Machine-learning estimates, not calculations

monoclinic HfO2, extra Li atom between lattice sites adjacent to Li at an interstitial site / ML-predicted HSE06 (remark: shallow levels aren't counted) / transition level for +2/0 relative to the VBM: 4.99 eV
SiC (space group P63mc), I_Si–V_Si complex in charge state 0, 4H / surrogate r2SCAN / long-range migration barrier: 4.52 eV